Calculated results with some random noise added

## GaSb (F-43m), migration of interstitial Cu, zinc-blende, charge +1
approximate HSE06 results
migration enthalpy (in all three dimensions): 0.35 eV

## YF3, Hf_i carrying total charge +2, orthorhombic
approximate r2SCAN results
remark: At the highest saddle the closed shell isn't the lowest electronic state
migration barrier (along [0 1 0]): 1.39 eV

## BN (P63/mmc), vanadium migration by the interstitial mechanism, hexagonal, charge +2, unpaired electrons: 3
approximate DFT-HSE06 results
migration barrier (within the (0 0 1) plane): 1.71 eV

## SiGe, Cr in interstitial configuration in the +1 charge state, ordered zinc-blende, unpaired electrons: 5
approximate r2SCAN results
migration barrier (in all three dimensions): 0.97 eV

## ZrO2 (P21/c), S interstitial, q = -2, monoclinic
approximate r2SCAN results
remark: r2SCAN's barrier changed by +0.90 eV from the smaller supercell to the larger, so it may not be converged in the cell's size; The r2SCAN search in 240 sites also met a path whose top is at only about 1.1 eV
migration energy (within the (1 0 0) plane): 2.43 eV